Surrogate-model predictions

ML-r2SCAN+rVV10 run on cubic YRh₂(100) on a tetragonal IrO₂(100) substrate finished: work of separation = 4.56 J/m²
ML-r2SCAN+rVV10 run on tetragonal FePt(100) on a hexagonal YCu₅(101̄0) substrate finished: work of separation = 3.63 J/m²
ML-r2SCAN+rVV10 run on Pmmn Cu3Ge(100) on Fm-3m Al(111) finished: work of separation = 2.16 J/m²
ML-r2SCAN+rVV10 run on cubic Ca(100) on a hexagonal AlN(101̄0) substrate (remark: this method failed a lab check: work of separation) finished: work of separation = 1.68 J/m²
ML-r2SCAN+rVV10 run on rhombohedral RbTmO₂(0001) on a hexagonal InN(101̄0) substrate finished: work of separation = 0.68 J/m²
ML-r2SCAN+rVV10 run on tetragonal HgI₂(001) on an orthorhombic P(010) substrate finished: work of separation = 0.23 J/m²
ML-r2SCAN+rVV10 run on Fd-3m SrPd2(100) on Immm Li2PdO2(001) (remark: this method failed a lab check: work of separation) finished: work of separation = 1.1 J/m²
ML-r2SCAN+rVV10 run on P-3m1 Sc2C(0001) on Fm-3m ScSb(100) finished: work of separation = 2.2 J/m²
ML-r2SCAN+rVV10 run on I-42d ZnGeP2(100) on Pnma CaTiO3(010) finished: work of separation = 1.09 J/m²
ML-r2SCAN+rVV10 run on cubic Co₂MnSi(211) on an orthorhombic CaAg(010) substrate finished: work of separation = 2.46 J/m²
ML-r2SCAN+rVV10 run on cubic TaIr₃(100) on a hexagonal PbI₂(0001) substrate (remark: this method failed a lab check: work of separation) finished: work of separation = 1.19 J/m²
ML-r2SCAN+rVV10 run on P6/mmm YSi2(10-10) on P42/mnm SnO2(110) (remark: this method failed a lab check: work of separation) finished: work of separation = 1.35 J/m²
ML-r2SCAN+rVV10 run on RuAl(110)/ZnTiO₃(101̄4) interface (remark: this method failed a lab check: a work of adhesion's change between two substrates) finished: work of separation = 1.69 J/m²
ML-r2SCAN+rVV10 run on W(100) (Pm3̄n) on a rhombohedral SbI₃(101̄1) substrate (remark: this method failed a lab check: work of separation) finished: work of separation = 2.32 J/m²
ML-r2SCAN+rVV10 run on cubic HfW₂(100) on a cubic RhSi(100) substrate finished: work of separation = 4.28 J/m²
ML-r2SCAN+rVV10 run on orthorhombic Sr₂PdO₃(001) on a cubic RuSi(110) substrate finished: work of separation = 0.96 J/m²